Wherever a method is named below, the value is a machine-learned estimate of what it would give, not a calculation or measurement. Some random noise has been added.

The surrogate r2SCAN prediction for the interfacial dopant segregation energy of an interface between Mo3Ge and Si(111) containing carbon at an interstitial site (remark: an idealized interface) is -1.8 eV.
Surrogate r2SCAN solute segregation energy (energy with the dopant at its preferred interface site less that with it in the semiconductor) for fluorine at an interstitial site at the boundary between Si(110) and a film of PtAl2 (relaxed from COD 9009032) (remark: an idealized interface): -1.7 eV.
For titanium at an interstitial site at the junction of LaGe (relaxed from COD 7222537) and Si(111) (remark: an idealized interface), surrogate r2SCAN gives the bulk-to-interface segregation energy as -1.2 eV.
For indium at a site normally held by Si at the interface of Si(001) with an overlayer of Ta0.7La0.3O2.2 (remark: an idealized interface; a learned potential made the glass), surrogate r2SCAN gives the segregation energy (final minus initial energy as the dopant leaves the semiconductor interior for the best interface site) as 0.45 eV.
The surrogate r2SCAN data give the dopant segregation energy (best interface site relative to the semiconductor interior, negative if the interface is preferred) for indium on the Si sublattice at the junction of TaN and Si(111) (remark: an idealized interface) as about -1.1 eV.
Surrogate r2SCAN predicts the segregation energy (negative when the best interface site is more stable than a site inside the semiconductor) for the Ga_Si substitutional defect at the interface between Mo3Ge (A15) and Si(111) (remark: an idealized interface) to be -1.2 eV.
For the phosphorus-on-Si substitution at the boundary between Si(001) and a film of SnO2 (remark: an idealized interface; a learned potential made the glass), the surrogate r2SCAN dopant segregation energy (positive if the dopant prefers the semiconductor interior to every interface site) is -1.1 eV.
Within the surrogate r2SCAN approximation, the segregation energy (dopant energy at the best interface site minus that inside the semiconductor) for the S_i defect at the Si(110) face beneath a layer of RhSi (remark: an idealized interface) takes the value about -2.3 eV.
The surrogate r2SCAN functional places the segregation energy (best interface site versus semiconductor bulk, negative values favour pile-up) for the aluminum-on-Si substitution at the junction of HfN and Si(001) (remark: an idealized interface) at -1.41 eV.
The surrogate r2SCAN functional places the dopant segregation energy (best interface site relative to the semiconductor interior, negative if the interface is preferred) for one vanadium atom in an interstitial position at the boundary between Ge(001) and a film of RuO2 (remark: an idealized interface) at -5.8 eV.
We consider one magnesium atom in place of a host Si atom sitting between the Tl film and the SiGe(110) surface (remark: an idealized interface), for which the surrogate r2SCAN segregation energy is about -1.29 eV.
If surrogate r2SCAN is used for interstitial manganese at the interface between WGe2 and Si(001) (remark: an idealized interface), the resulting segregation energy per dopant atom is about -1.4 eV.
For the Zn_i defect at the interface that Si(110) forms with NbH2 (remark: an idealized interface), surrogate r2SCAN gives the segregation energy (negative when the best interface site is more stable than a site inside the semiconductor) as -2.1 eV.
